Estimates, from a fitted model

Columns: ML-estimated thermal conductivity κ [W m⁻¹ K⁻¹]; ML-estimated bulk modulus K [GPa]; ML-estimated melting point [K]
SnNb$_{4}$Te$_{4}$, 1.3, 56, 1527
RbTe$_{3}$Ag$_{5}$, 0.19, 34.6, 1039
Zn$_{2}$La$_{4}$As$_{5}$, 1.5, 68, 1744
Cd$_{3}$Eu$_{2}$Ca$_{4}$As$_{6}$, 1.5, 48.0, 1513
Pb$_{2}$CsF$_{5}$, 0.61, 25.3, 908
AgYbF$_{4}$, 1.7, 86, 1248
EuAl2Te4, 1.1, 27.1, 1288
Li5AgS3, 2.5, 42.0, 1254
ScLiSe$_{2}$, 2.6, 47.6, 1605
Zr0.76Ti0.24CoSb, 12, 133, 1850
Ti$_{2}$RbSb$_{3}$, 4.3, 36.5, 1298
Ca$_{2}$P$_{7}$Pd$_{12}$, 11, 139, 1363
CuMgS2, 3.5, 70, 1308
CdNa$_{6}$S$_{4}$, 2.5, 31.9, 1241
MnOSe$_{3}$, 1.9, 29.1, 808
Ag$_{9}$CsTe$_{5}$, 0.19, 41.4, 1101